# ML estimates for real and hypothetical materials (not calculations)

When tetragonal Ti8Mn4In6Ir3 (space group No. 139) is calculated with ML-DFT-r2SCAN, the highest plasma frequency is 2.8 eV.
We ran ML-DFT-r2SCAN on orthorhombic Mn12Sb8Ru5W15 (space group No. 47) and found that its highest plasma frequency is 3.0 eV.
When Hf2Al (space group I4/mcm) is calculated with ML-DFT-r2SCAN, the highest plasma frequency is 4.7 eV.
When orthorhombic Ti5SrCa2 (space group No. 38) is calculated with ML-DFT-r2SCAN, the highest plasma frequency is 1.9 eV.
We ran ML-DFT-r2SCAN on Ca2LaAg3 (space group Cmmm) and found that its highest plasma frequency is 4.4 eV.
When trigonal Sr6PdP (space group No. 164) is calculated with ML-r²SCAN+rVV10, the highest plasma frequency is 2.1 eV.
We ran ML-r²SCAN+rVV10 on orthorhombic CaAg2SiTe4 (space group No. 23) and found that its highest plasma frequency is 0.6 eV.
When monoclinic Zn9CrInSb3Te4N6 (space group No. 12) is calculated with ML-r²SCAN+rVV10, the highest plasma frequency is 1.7 eV.
We ran ML-DFT-r2SCAN on hexagonal Sr3BaPd8 (space group No. 194) and found that its highest plasma frequency is 2.3 eV.
We ran ML-DFT-r2SCAN on tetragonal PrPd7Sb2 (space group No. 139) and found that its highest plasma frequency is 4.1 eV.
We ran ML-DFT-r2SCAN on Sc3N2 (space group I4/mmm) and found that its highest plasma frequency is 3.7 eV.
When orthorhombic La2Pd2Ga (space group No. 71) is calculated with ML-DFT-r2SCAN, the highest plasma frequency is 4.2 eV.
We ran ML-DFT-r2SCAN on Ti3InPd5Au7 (space group C2221) and found that its highest plasma frequency is 3.1 eV.
We ran ML-DFT-r2SCAN on monoclinic Nb2Ta (space group No. 9) and found that its highest plasma frequency is 7.5 eV.
We ran ML-DFT-r2SCAN on monoclinic HfZr12Ta2Al3VRu (space group No. 8) and found that its highest plasma frequency is 2.5 eV.
We ran ML-DFT-r2SCAN on tetragonal Ca3PtAg2 (space group No. 123) and found that its highest plasma frequency is 5.6 eV.